# Learned estimates of DFT results

Calculations on orthorhombic PdSi2 (Cmce) with ML-r²SCAN yield a highest plasma frequency of 5.25 eV. With ML-r²SCAN, we obtain for Sc2HfMoO8 (P321) an electron mass (along c) of 1.90 m_e. Calculations on monoclinic FKGa2 (P21/m) with ML-r²SCAN yield an interband ε2 (1.5 eV) of 9.2. Calculations on orthorhombic Cu5Co3 (Pmm2) with ML-r²SCAN (remark: probably metallic, and in good metals electrons carry most of the heat) yield a minimum lattice thermal conductivity of 1.20 W/(m K). Calculations on monoclinic LaAgCaS3 (P21/m) with ML-r²SCAN + SOC yield a r2SCAN gap with the coupling of 1.35 eV. Calculations on monoclinic TiNd2CaO6 (P21/c) with ML-r²SCAN shifted to the HSE06 gap yield an onset of direct absorption at 10 per μm of 5.32 eV. Calculations on trigonal Ag3CoAlLi2F10 (P3) with ML-r²SCAN yield a highest longitudinal phonon frequency at gamma of 641 cm-1. Calculations on tetragonal Sc2SiTe (P4/mmm) with ML-r²SCAN yield a reflectance (450 nm) of 39.9 %. Calculations on orthorhombic ZnPtNi2 (Pmm2) with ML-r²SCAN yield a spin polarisation of current of 47 %. Calculations on orthorhombic Ir2BaGe (Pmmn) with ML-r²SCAN yield an elastic constant (C12) of 75 GPa. Calculations on the neutral point defect V_Zr in zircon-type ZrSiO4 (Zr-rich) with ML-r²SCAN yield a unrelaxed formation energy of 19.7 eV. Calculations on orthorhombic Si9Ge3Pt4Au8 (Cmcm) with ML-r²SCAN yield an interband ε2 (1.5 eV) of 25.6. With ML-r²SCAN+U+rVV10, we obtain for RbTiV2F15 (P21) a density of 3.20 g/cm³. With ML-r²SCAN, we obtain for tetragonal Sn3GaAu4Rh2 (P-4m2) an interband ε2 (1.5 eV) of 21.7. With ML-r²SCAN+U, we obtain for monoclinic CrSrLiO4 (P21/m) a hole density of states mass of 7.6 m_e. Calculations on hexagonal AlNiY (P-62m) with ML-r²SCAN yield a formation energy with spin-orbit coupling of -0.59 eV/atom.